None of the values below was calculated or measured; each is a machine-learned estimate of what the named method would yield. Some random noise has been added.

Entry for an extra Mn atom between lattice sites at the boundary between SiGe(001) and a film of ZrGe2 (C49) (remark: an idealized interface): ML-predicted r2SCAN segregation energy per atom (most stable interface position minus a position inside the semiconductor) = -2.2 eV.
The value we adopt for the ML-predicted r2SCAN segregation energy (final minus initial energy as the dopant leaves the semiconductor interior for the best interface site) of the P_Si substitutional defect at the plane of contact between ZrVSi and SiGe(001) (remark: an idealized interface) is -1.0 eV.
Estimated defect binding energy (pair and separate parts all uncharged, positive means bound) for substitutional Bi on the Si site next to Na occupying one Si site in silicon (ML-predicted HSE06): about 2.6 eV.
With ML-predicted HSE06, the binding energy (neutral pair relative to its separate neutral parts, positive if bound) for a single Cr atom replacing Te with an adsorbed W atom as its nearest neighbour in monolayer MoTe2 is 1.05 eV.
